Task: estimate the ML-r²SCAN+U shifted to the HSE06 gap result for orthorhombic NiSiO3 in Pmma.
Answer: refractive index at 589 nm 1.8

Q: What does ML-r²SCAN shifted to the HSE06 gap give for triclinic La4Nd2Mo12O45 in P-1?
A: The refractive index at 589 nm is 2.1.

Task: estimate the ML-r²SCAN shifted to the HSE06 gap result for monoclinic MgSnO2(OH)2 in C2/m.
Answer: refractive index at 589 nm 1.7

Task: estimate the ML-r²SCAN shifted to the HSE06 gap result for orthorhombic Mg3TaAs3O in Pnma.
Answer: refractive index at 589 nm 3.9